About these data: all values are estimated by a machine-learned model of the named method and are neither calculated nor measured. Some random noise has been added.

With estimated r²SCAN, the minimum segregation energy (interface minus semiconductor interior, at the most favourable site) for one Ru atom in an interstitial position in the interfacial region of ZrMo2/Si (111) (remark: an idealized interface) is -2.53 eV.
Evaluating the pairing energy (neutral defects, > 0 is attractive) for Zr(i)-F(i) in cubic BAs (F-43m) with estimated HSE gives 1.5 eV.
For reference, the estimated HSE binding energy (positive if they attract) (between neutral defects) for a vacancy of Ge next to Nb on Si's site in zinc-blende SiGe (F-43m, an ordered alloy) is 2.6 eV.
The estimated HSE result for the stepwise interstitial binding energy of α-Ge containing an extra Nb atom between lattice sites attached to a vacant site bordered by four P in substitutional positions (remark: all defects neutral) is 2.66 eV.
The value we adopt for the estimated HSE binding energy (positive if they attract) (between neutral defects) of Ge on Zr's site next to interstitial Ti in ZrSiO4 (I41/amd) is 4.0 eV.
[estimated HSE] The binding energy (positive if they attract) (between neutral defects) for In-site Ti next to a Cu interstitial defect in CuAu-I ordered In$_{0.5}$Ga$_{0.5}$As (chemically ordered alloy) is 0.6 eV.
Evaluating the complex binding energy (positive = bound) for neutral defects for the Ta–Hf complex (Ta_Al–Hf_Al) in corundum (Al2O3) with estimated HSE gives 0.3 eV.
At the estimated r²SCAN level, the relaxed work of separation (cost per unit area of detaching the film, with the impurity on the more favourable face) for ReB2 (11-20) (rhenium diboride type) coated with RuAl (110), with B at a dose of 4.0e14 cm^-2 at the boundary (remark: not checked against measurements) is about 4.6 J/m2.
Applied to the Nbᵢ–Ag_Si pair in 4H-SiC (P6₃mc, hexagonal), estimated HSE gives the binding energy (positive if they attract) (between neutral defects) as about 4.78 eV.
For a system consisting of Cr on Ge's site next to Zn on Si's site in zinc-blende SiGe (F-43m, an ordered alloy), the estimated HSE binding energy for neutral pair from neutral constituents (energy cost of separating the pair) is 0.4 eV.
The estimated HSE data give the pairing energy for neutral pair from neutral constituents (> 0 is attractive) for Sr_{Ti}–Ru_{i} in rutile titanium(IV) oxide (P42/mnm) as 3.9 eV.
For a pair made of substitutional Cd on the Hf site and a Hf-site vacancy (Cd_Hf–V_Hf) in monoclinic hafnium oxide, the association energy (neutral pair from neutral constituents, energy cost of separating the pair) at the estimated HSE level of theory is 0.3 eV.
Our estimated HSE estimate of the pair binding energy (positive means attraction) for neutral pair from neutral constituents for the platinum-beryllium pair (Pt_i–Be_Si) in 3C-carborundum (No. 216) is 5.38 eV.
As for an interface holding Cl at an areal density of 10.1 nm^-2 between Au (111) and TiN (001) (rock salt type) (remark: not checked against measurements), the interfacial work of separation (both surfaces relaxed, impurity retained by the one that binds it more strongly) with estimated r²SCAN comes out at about 0.0 J/m2.
For Pd on Zn's site next to interstitial Sc in ZnTe (F-43m), estimated HSE gives the binding energy (positive if they attract) (between neutral defects) as about 2.10 eV.
